A fitted model's guesses for possibly hypothetical materials:

compound, symmetry, method, density ρ [g/cm3]
Lu₂Tb₄O₉, P2/m, ML-r2SCAN meta-GGA, 8.6
BeCu2HgO5, P2, ML-r2SCAN+rVV10, 7.3